Surrogate-model predictions

| Crystal | Theory | Remark | Interface separation energy [J/m²] |
|---|---|---|---|
| Fd-3m HfMo2(110) on P-1 HfZrO4(001) [baddeleyite (001)] | ML-estimated r2SCAN+rVV10 | this method failed a lab check: work of separation | 2.65 |